ML estimates (not simulated directly)

With ML-r2SCAN with HSE06's shift, we obtain for (MgO)0.57(TiO2)0.43 glass (remark: a learned potential made the glass; this method failed a lab check) an estimated Tauc optical gap of 4.4 eV.